formula & symmetry & functional & absorptive part of the interband relative permittivity at 0.5 eV \\
\hline
Ti3Au4Al2 & R-3 & ML-r2SCAN & 48 \\